Machine-learning estimates, not calculations

ZrO2 (P21/c), Lu migration by the vacancy mechanism, monoclinic, on Zr's site, paired with a vacancy of Zr, charge -5; ML-r²SCAN; migration barrier 2.59 eV
ZnTe (F-43m), Al migration by the interstitial mechanism, zinc-blende, charge +1; ML-r²SCAN; migration barrier 0.97 eV
polar orthorhombic HfO2 (Pca2_1, #29), migration of the Pd interstitial, neutral charge state; ML-predicted HSE06; migration barrier 1.15 eV
HfZrO4 (Pc), Mn migration by the interstitial mechanism, ordered ferroelectric, charge +2; ML-estimated r²SCAN; migration barrier 2.44 eV
anatase TiO2 (I4_1/amd, #141), vacancy-assisted diffusion of substitutional Y on Ti sites, 5- charge state; ML-predicted r²SCAN; migration barrier 2.41 eV
β-Si3N4 (P6_3/m, #176), migration of the C interstitial, neutral charge state; surrogate HSE06; migration barrier 1.27 eV
bulk 2H-MoS2 (P6_3/mmc, #194), migration of the Re interstitial, 1+ charge state; ML-estimated r²SCAN; migration barrier 1.51 eV
wurtzite BeO (P6_3mc, #186), migration of the W interstitial, 6+ charge state; ML-estimated HSE06; migration barrier 3.83 eV
4H-SiC (P6_3mc, #186), vacancy-assisted diffusion of substitutional Zr on Si sites, 2- charge state; ML-r²SCAN; migration barrier 3.59 eV
AlAs (F-43m), C migration by the interstitial mechanism, zinc-blende, charge -1; estimated HSE06; migration barrier 1.05 eV
Co (P63/mmc), Be migration by the vacancy mechanism, hcp, on Co's site, paired with a vacancy of Co; surrogate r²SCAN; migration barrier 0.64 eV
C (Fd-3m), Zn migration by the vacancy mechanism, diamond-cubic, on C's site, paired with a vacancy of C, charge -2; ML-HSE06; migration barrier 8.48 eV
Au (Fm-3m), F migration by the vacancy mechanism, fcc, on Au's site, paired with a vacancy of Au; surrogate r²SCAN; migration barrier 0.69 eV
diamond-cubic Si (Fd-3m, #227), migration of the Ru interstitial, 1+ charge state; surrogate r²SCAN; migration barrier 0.85 eV
BAs (F-43m), Mn migration by the interstitial mechanism, zinc-blende, charge +1; ML-predicted HSE06; migration barrier 1.34 eV
fcc Al (Fm-3m, #225), vacancy-assisted diffusion of substitutional P on Al sites; ML-r²SCAN; migration barrier 0.99 eV
cuprite Cu2O (Pn-3m, #224), migration of the Sb interstitial, 3+ charge state; surrogate HSE06; migration barrier 0.86 eV
Cu (Fm-3m), As migration by the vacancy mechanism, fcc, on Cu's site, paired with a vacancy of Cu; estimated r²SCAN; migration barrier 0.85 eV
hexagonal BN (P6_3/mmc, #194), vacancy-assisted diffusion of substitutional Se on N sites, 2- charge state; ML-predicted r²SCAN; migration barrier 5.54 eV
rhombohedral LiTaO3 (R3c, #161), migration of the Pt interstitial, neutral charge state; ML-HSE06; migration barrier 1.31 eV
GeO2 (P3121), Mn migration by the interstitial mechanism, α-quartz, charge +3; estimated HSE06; migration barrier 0.35 eV
SnO2 (P42/mnm), Hf migration by the interstitial mechanism, rutile, charge +2; estimated r²SCAN; migration barrier 1.75 eV
tetragonal SnO (P4/nmm, #129), migration of the H interstitial, 1- charge state; estimated r²SCAN; migration barrier 0.51 eV
HfSiO4 (I41/amd), Bi migration by the interstitial mechanism, zircon-type, charge 0; ML-r²SCAN; migration barrier 0.43 eV
zinc-blende ZnSe (F-43m, #216), vacancy-assisted diffusion of substitutional Fe on Zn sites, 1+ charge state; ML-predicted r²SCAN; migration barrier 1.7 eV
NiSi2 (Fm-3m), O migration by the vacancy mechanism, fluorite-type, on Ni's site, paired with a vacancy of Ni; surrogate r²SCAN; migration barrier 2.65 eV
ordered zinc-blende InGaAs2 (P-4m2, #115), migration of the Mo interstitial, 1+ charge state; surrogate HSE06; migration barrier 0.76 eV
zinc-blende GaSb (F-43m, #216), migration of the Mn interstitial, 1+ charge state; ML-estimated r²SCAN; migration barrier 0.39 eV
ZnO (P63mc), Pt migration by the interstitial mechanism, wurtzite, charge +2; estimated HSE06; migration barrier 1.39 eV
θ-Al2O3 (C2/m, #12), migration of the Co interstitial, 3+ charge state; ML-r²SCAN; migration barrier 1.36 eV
rock-salt MgO (Fm-3m, #225), vacancy-assisted diffusion of substitutional La on Mg sites, 1- charge state; ML-r²SCAN; migration barrier 2.92 eV
bixbyite Y2O3 (Ia-3, #206), vacancy-assisted diffusion of substitutional Cl on O sites, 3+ charge state; ML-r²SCAN; migration barrier 1.8 eV